Estimates for ideal, clean interfaces

## film of Li2O (111) (Fm-3m) on PtF4 (100) (Fdd2)
ML-r2SCAN+rVV10 results
W_sep: 1.37 J m⁻²

## film of V2GaC (0001) (P63/mmc) on SiO2 (100) (P41212)
ML-r2SCAN+rVV10 results
remark: this method failed a lab check: work of separation
W_sep: 3.18 J m⁻²

## film of YSi2 (11-20) (P6/mmm) on YGa2 (10-11) (P6/mmm)
ML-r2SCAN+rVV10 results
W_sep: 1.66 J m⁻²

## CaMoO4 (001)–Tl (0001) interface
ML-r2SCAN+rVV10 results
remark: this method failed a lab check: a work of adhesion's change between two substrates
W_sep: 0.4 J m⁻²

## film of NiSb (10-11) (P63/mmc) on Ti (10-10) (P63/mmc)
ML-r2SCAN+rVV10 results
W_sep: 3.93 J m⁻²

## I41/amd ScVO4(100) on Fd-3m Ge(111)
ML-r2SCAN+rVV10 results
W_sep: 0.84 J m⁻²

## film of Ni3Si (100) (Pm-3m) on V3B4 (001) (Immm)
ML-r2SCAN+rVV10 results
W_sep: 5.16 J m⁻²

## P63/mmc Pt2Si3(10-10) on Fm-3m LuS(100)
ML-r2SCAN+rVV10 results
W_sep: 1.85 J m⁻²

## graphite-structured C (0001)–Ni (111) interface
ML-r2SCAN+rVV10 results
remark: this method failed its lab check
W_sep: 0.42 J m⁻²

## Fm-3m ThGe(100) on P4/mmm FePt(100)
ML-r2SCAN+rVV10 results
W_sep: 3.38 J m⁻²

## film of ScB2 (11-20) (P6/mmm) on LaCuO3 (01-12) (R-3c)
ML-r2SCAN+rVV10 results
W_sep: 6.47 J m⁻²

## film of LuMg (110) (Pm-3m) on Sb2Te3 (0001) (R-3m)
ML-r2SCAN+rVV10 results
remark: this method failed a lab check: work of separation
W_sep: 1.8 J m⁻²

## film of Cu3TaTe4 (110) (P-43m) on LaYO3 (100) (Pnma)
ML-r2SCAN+rVV10 results
W_sep: 0.9 J m⁻²

## MoB (112)–K (110) interface
ML-r2SCAN+rVV10 results
remark: this method has passed no lab check, and failed one on pairs that react
W_sep: 1.24 J m⁻²

## film of FeCo (110) (Pm-3m) on CdS (11-20) (P63mc)
ML-r2SCAN+rVV10 results
remark: this method failed a lab check: work of separation
W_sep: 1.68 J m⁻²

## film of VN (100) (Fm-3m) on AgAlTe2 (101) (I-42d)
ML-r2SCAN+rVV10 results
remark: this method failed a lab check: work of separation
W_sep: 0.58 J m⁻²